Approximate values from a learned model for known or invented materials (not simulated directly).

With ML-DFT-r2SCAN, we obtain for CaZr5Nb6 (C2/m) a density of states at the Fermi level of 1.32 per eV per atom.
Calculations on the ruthenium(0001)/Co-terminated cobalt monosilicide (111) (FeSi structure) interface with ML-r²SCAN+rVV10 (remark: this method failed a lab check) yield a work of adhesion (capped at twice the metal surface energy) of 4.30 J/m^2.